## Cs4KCuO3 (Immm)
ML-DFT (r2SCAN) results
optical permittivity ε_opt: 3.57

## BeZnSi2P4 (I-4), Ce on Zn's site, in the growth that favours it most
ML-r2SCAN with HSE06 band edges results
remark: further charges may be stable
formation energy with the Fermi level at midgap: 3.13 eV

## Rb3BeF5 (I4/mcm, #140)
ML-DFT (r2SCAN) results
effective hole mass: 6.5 m_0

## Cd2GeP4 (Pnma), Si on P's site, in the growth that favours it most
ML-r2SCAN with HSE06 band edges results
remark: further charges may be stable
formation energy with the Fermi level at midgap: 0.90 eV

## Be6Zn4Co6Ni6As3 (P3m1, #156)
ML-DFT (r2SCAN) results
electrical resistivity at 300 K: 17.3 μΩ-cm

## NdPt2(111) on a ZnSb2O6(100) substrate
ML-r2SCAN+rVV10 results
remark: this method failed a lab check
interface separation energy: 4.08 J/m²

## HgBeS2 (P-4m2, #115)
ML-r2SCAN+rVV10, quasi-harmonic to first order results
r2SCAN-calculated average linear thermal expansivity at T = 300 K: 7.2 ppm/°C

## La2Ir3CuAl4 (P-4m2, #115)
ML-DFT (r2SCAN) results
plasma frequency ωp: 3.96 eV

## GaGeO3 (C2/c)
ML-DFT (r2SCAN) results
average LTC at 300 K excluding isotope scattering, from r2SCAN Boltzmann transport calculations: 8.0 W/(m K)

## Cu3PSe3S (Cm, #8), praseodymium incorporated on the copper sublattice
ML-hybrid DFT (HSE06) results
remark: further charges may be stable; 4f levels left out
(+/0) CTL above the VBM: 0.72 eV

## PdMn2Sc3 (C2, #5)
ML-DFT (r2SCAN) results
shear modulus μ: 36.2 GPa

## NaLi5BeTe4 (C2/c, #15), hydrogen interstitial, Δμ at the growth limit of lowest defect ΔHf
ML-r2SCAN with HSE06 band edges results
remark: further charges may be stable
formation energy with the Fermi level at midgap: 1.55 eV

## Sr2YAg5S6 (C2/m), (10-1) surface, from the bulk band edges
ML-hybrid DFT (HSE06) results
valence band maximum below the vacuum level: 5.26 eV

## Sr4As2O(001)/Ca4Al6O13(100) heterointerface
ML-r2SCAN+rVV10 with HSE06 band edges results
valence band lineup (film measured from the substrate): 4.04 eV

## Sr2ZnSbO6 (R-3, #148), neutral oxygen vacancy, O-rich
ML-DFT (r2SCAN) results
defect formation enthalpy ΔHf: -0.06 eV

## Sr2YSbO6 (Fm-3m, #225), selenium incorporated on the antimony sublattice, Δμ at the growth limit of lowest defect ΔHf
ML-r2SCAN with HSE06 band edges results
remark: further charges may be stable
formation energy with the Fermi level at midgap: 0.92 eV

## junction between KTaO3 and Sr0.5Ca0.5Sn0.25Ti0.75O3 on a (001) SrTiO3 substrate
an ML model of a dielectric-dependent hybrid with spin–orbit coupling results
remark: this method failed a lab check
conduction band lineup (second layer measured from the first layer): 0.29 eV

## Na4YPu3S8 (Pm, #6), silicon incorporated on the sodium sublattice
ML-hybrid DFT (HSE06) results
remark: further charges may be stable
(+/0) CTL above the VBM: 1.63 eV

## MnMg4(121) surface (I4/m, #87)
ML-RPBE results
RPBE-calculated hydrogen adsorption energy ΔE_H*: -0.17 eV

## ordered Sr0.75Ca0.25Te (Cmmm, #65)
ML-r2SCAN+rVV10 results
me*: 0.36 m_0

## NiBi2O4 (R-3m, #166)
ML-r2SCAN+U results
shear modulus μ: 24.9 GPa

## NaBaSnTaO6 (P4/nmm, #129), antimony incorporated on the tin sublattice
ML-DD-RSH-CAM results
remark: further charges may be stable
(+/0) CTL above the VBM: 5.53 eV

## Ba2AmB6O12 (R-3, #148)
ML-DFT (r2SCAN) results
effective hole mass: 28.8 m_0

## Re(0001)–1L SnO interface
ML-r2SCAN+rVV10 results
energy per unit area to separate the interface into unrelaxed slabs: 1.65 J/m²